Surrogate-model predictions

formula	space group	case	functional	remark	result
diamond (C)	-	Al–Pt defect pair (Al_{C}–Pt_{C})	ML-estimated HSE06	shallow levels aren't counted	trap level E_t − E_v (0/+) 2.09 eV
diamond-cubic Si	#227	Sr–vacancy pair moving on the Si sublattice, 4- charge state	ML-predicted HSE06	-	migration barrier 2.83 eV